At the ML-r2SCAN+rVV10 level, amorphous Ge26Te60Se14 (remark: a learned potential made the glass) shows an E-modulus of 19 GPa.
At the ML-r2SCAN+rVV10 level, amorphous Al₀.₅₃Zr₀.₃₇Ti₀.₁O₁.₇₃ (remark: a learned potential made the glass) shows an E-modulus of 144 GPa.
At the ML-r2SCAN+rVV10 level, amorphous B₀.₅H₀.₂₉Hf₀.₂₁ (mass density 2.037 g cm⁻³) (remark: a learned potential made the glass) shows an E-modulus of 189 GPa.
According to ML-r2SCAN+rVV10, amorphous Zn₀.₆₅In₀.₁₄Ge₀.₁₁Si₀.₁O₁.₂₈ (remark: a learned potential made the glass) has an E-modulus of 90 GPa.
At the ML-r2SCAN+rVV10 level, amorphous Sn41S32Zr15Sr12 oxide (remark: a learned potential made the glass) shows an E-modulus of 72 GPa.
According to ML-r2SCAN+rVV10, amorphous Al51La28Si21 oxynitride with 7% N (remark: a learned potential made the glass) has an E-modulus of 101 GPa.
According to ML-r2SCAN+rVV10, amorphous Ge47Te25Sb28 (remark: a learned potential made the glass) has an E-modulus of 39 GPa.
According to ML-r²SCAN, Co₀.₅₄Ca₀.₂₇B₀.₁₇C₀.₀₂ glass (remark: a learned potential made the glass; the modulus is about 15% above a fully relaxed glass's) has an E-modulus of 68 GPa.
According to ML-r2SCAN+rVV10, amorphous silicon boron tantalum oxynitride (B/(Si+B+Ta) = 0.18, Ta/(Si+B+Ta) = 0.09, N/(N+O) = 0.42) (remark: a learned potential made the glass) has an E-modulus of 121 GPa.
According to ML-r2SCAN+rVV10, amorphous Sn₀.₆₉Na₀.₃₁O₁.₅₄ (remark: a learned potential made the glass) has an E-modulus of 93 GPa.
At the ML-r2SCAN+rVV10 level, amorphous Te₀.₇₃Ta₀.₁₄B₀.₁₁W₀.₀₂O₂.₀₄ (remark: a learned potential made the glass) shows an E-modulus of 52 GPa.
According to ML-r2SCAN+rVV10, amorphous SnZnInOx (Sn:Zn:In = 60:21:19) (remark: a learned potential made the glass) has an E-modulus of 120 GPa.
According to ML-r2SCAN+rVV10, amorphous silicon boron yttrium aluminum oxynitride (B/(Si+B+Y+Al) = 0.17, Y/(Si+B+Y+Al) = 0.09, Al/(Si+B+Y+Al) = 0.08, N/(N+O) = 0.25) (remark: a learned potential made the glass) has an E-modulus of 97 GPa.
At the ML-r2SCAN+rVV10 level, amorphous Sb₀.₅₆As₀.₄₄ (remark: a learned potential made the glass) shows an E-modulus of 31 GPa.
At the ML-r2SCAN+rVV10 level, amorphous Se₀.₆₂Te₀.₃₄Sb₀.₀₄ (remark: a learned potential made the glass) shows an E-modulus of 16 GPa.
According to ML-r²SCAN, Fe₀.₆₅B₀.₂W₀.₀₉Si₀.₀₆ glass (remark: a learned potential made the glass; the modulus is about 15% above a fully relaxed glass's) has an E-modulus of 184 GPa.
At the ML-r2SCAN+rVV10 level, amorphous Se₀.₄₈La₀.₂Sb₀.₁₆Ge₀.₁₆ (remark: a learned potential made the glass) shows an E-modulus of 34 GPa.
At the ML-r2SCAN+rVV10 level, amorphous silicon lanthanum oxynitride (La/(Si+La) = 0.46, N/(N+O) = 0.35) (remark: a learned potential made the glass) shows an E-modulus of 95 GPa.
According to ML-r2SCAN+rVV10, amorphous Si₀.₅₆Ta₀.₄₄O₂.₂₂ (remark: a learned potential made the glass) has an E-modulus of 72 GPa.
At the ML-r2SCAN+rVV10 level, amorphous Zr61Si39 oxynitride with 28% N (remark: a learned potential made the glass) shows an E-modulus of 129 GPa.
According to ML-r2SCAN+rVV10, amorphous Zn71Cr13Si11Sn5 oxide (remark: a learned potential made the glass) has an E-modulus of 88 GPa.
At the ML-r²SCAN level, Fe₀.₄₁Co₀.₃₇B₀.₂₂ glass (remark: a learned potential made the glass; the modulus is about 15% above a fully relaxed glass's) shows an E-modulus of 184 GPa.
At the ML-r2SCAN+rVV10 level, amorphous C₀.₃₇Mg₀.₃₃N₀.₂₂B₀.₀₈ (mass density 2.743 g cm⁻³) (remark: a learned potential made the glass) shows an E-modulus of 220 GPa.
At the ML-r2SCAN+rVV10 level, amorphous Si44Al39Y17 oxide (remark: a learned potential made the glass) shows an E-modulus of 95 GPa.